Machine-learning estimates for possibly hypothetical materials:

When monoclinic Ag8BaS5 (space group #11) is calculated with ML-r2SCAN shifted to the HSE06 gap, the η_max of an ideal 0.5 μm thick solar cell (direct transitions only) is 27.0 %. When MnNiRuO6 (space group P-31c) is calculated with ML-r2SCAN+U, the largest on-site spin moment (sphere-integrated) is 2.59 Bohr magnetons.